Learned estimates of DFT results for materials that may not exist.

ML-r2SCAN run on Th4CSe3 (010) in Cmmm, orthorhombic finished: surface energy γ = 0.8 J/m2
ML-r2SCAN run on Cr3Se in P42/n, (100) surface finished: surface energy γ = 0.8 J/m2
ML-r2SCAN run on Mg15PdZr16N32 (110) in I-4m2, tetragonal finished: surface energy γ = 1.4 J/m2
ML-r2SCAN run on HfCo6Si4 (0001) in P-6m2, hexagonal finished: surface energy γ = 2.5 J/m2
ML-r2SCAN+U run on Ca2Al4Co2NiWO14 (001) in I4/m, tetragonal finished: surface energy γ = 1.4 J/m2
ML-LDA run on Hf10Mn4CoNiRu4 (110) in Amm2, orthorhombic finished: surface energy γ = 2.6 J/m2
ML-r2SCAN run on Sr2Ag3Zn (113) in Fmmm, orthorhombic finished: surface energy γ = 0.7 J/m2
ML-r2SCAN+U run on TlCu3O2 (001) in C2/m, monoclinic finished: surface energy γ = 0.2 J/m2